Machine-learning estimates, not calculations

| crystal | symmetry | system | method | remark | result |
|---|---|---|---|---|---|
| bixbyite In2O3 | - | O vacancy next to a Ni_i interstitial | estimated HSE06 | - | Fermi-level-dependent binding energy at the conduction band's bottom 0.74 eV |
| 4H-SiC | - | Bi on Si's site next to interstitial Si | ML-HSE06 | shallow levels aren't counted | energy of the +1/0 transition above the valence band top 2.06 eV |
| HfZrO4 | Pc | Al replacing a Zr atom next to a Li interstitial, an ordered alloy | surrogate HSE06 | - | pair binding energy for a Fermi level at the host's own trapped hole's level 0.38 eV |
| θ-Al2O3 | - | Zr on Al's site next to interstitial C | surrogate HSE06 | shallow levels aren't counted | E_C − ε(+2/+1) 4.32 eV |